Approximate values from a learned model for real and hypothetical materials:

We ran ML-r2SCAN+rVV10 with HSE06 band edges on P-3m1 MgBr2(0001) on F-43m SiC(110) and found that its valence band discontinuity ΔEv (positive if higher in MgBr2) is -1.66 eV.
We ran ML-r2SCAN+rVV10 with HSE06 band edges on Cmcm SnSe(010) on I-42d SiO2(100) and found that its valence band discontinuity ΔEv (positive if higher in SnSe) is 4.51 eV.
We ran ML-r2SCAN+rVV10 with HSE06 band edges on the cubic Na2S (111)/cubic GaAs (110) interface and found that its valence band discontinuity ΔEv (positive if higher in Na2S) is -0.27 eV.
We ran ML-r2SCAN+rVV10 with HSE06 band edges on the rhombohedral Al2O3 (01-12)/rhombohedral RbHoS2 (11-20) interface, lattice match 2 (remark: 4f levels left out) and found that its valence band discontinuity ΔEv (positive if higher in Al2O3) is -2.47 eV.
We ran ML-r2SCAN+rVV10 with HSE06 band edges on the cubic ZnTe (110)/6H SiC (0001)B interface and found that its valence band discontinuity ΔEv (positive if higher in ZnTe) is 0.91 eV.
When F-43m InSb(110) on I-42d ZnSnSb2(100), fit 3 is calculated with ML-r2SCAN+rVV10 with HSE06 band edges, the valence band discontinuity ΔEv (positive if higher in InSb) is -0.19 eV.
We ran ML-r2SCAN+rVV10 with HSE06 band edges on Cmcm NaAlF4(010) on C2/m As2Te3(001) and found that its valence band discontinuity ΔEv (positive if higher in NaAlF4) is -5.00 eV.
We ran ML-r2SCAN+rVV10 with HSE06 band edges on R3m InSe(0001) on Pnma SrTa2O6(100) and found that its valence band discontinuity ΔEv (positive if higher in InSe) is 2.53 eV.
When P3121 Te(10-10) on R-3m LaSb5O12(10-11), fit 2 is calculated with ML-r2SCAN+rVV10 with HSE06 band edges, the valence band discontinuity ΔEv (positive if higher in Te) is 2.64 eV.
When P63mc ZnO(0001)A on P4/nmm CaHBr(001) is calculated with ML-r2SCAN+rVV10 with HSE06 band edges, the valence band discontinuity ΔEv (positive if higher in ZnO) is -0.40 eV.
We ran ML-r2SCAN+rVV10 with HSE06 band edges on the orthorhombic YAlO3 (100)/tetragonal CuGaS2 (110) interface and found that its valence band discontinuity ΔEv (positive if higher in YAlO3) is -3.10 eV.
We ran ML-r2SCAN+rVV10 with HSE06 band edges on the cubic CsPbCl3 (100)/orthorhombic AgCd2GaS4 (010) interface and found that its valence band discontinuity ΔEv (positive if higher in CsPbCl3) is 0.72 eV.
We ran ML-r2SCAN+rVV10 with HSE06 band edges on the orthorhombic Sr2Sn (001)/orthorhombic Sb2S3 (100) interface and found that its valence band discontinuity ΔEv (positive if higher in Sr2Sn) is 1.36 eV.
We ran ML-r2SCAN+rVV10 with HSE06 band edges on the cubic InSb (110)/hexagonal MoSe2 (0001) interface and found that its valence band discontinuity ΔEv (positive if higher in InSb) is 0.66 eV.
We ran ML-r2SCAN+rVV10 with HSE06 band edges on the trigonal ZrS2 (0001)/hexagonal AlN (11-20) interface and found that its valence band discontinuity ΔEv (positive if higher in ZrS2) is 0.05 eV.
We ran ML-r2SCAN+rVV10 with HSE06 band edges on the cubic Cu3TaS4 (100)/tetragonal InGaAs2 (112) [zincblende (110)] interface, lattice match 3 and found that its valence band discontinuity ΔEv (positive if higher in Cu3TaS4) is -0.71 eV.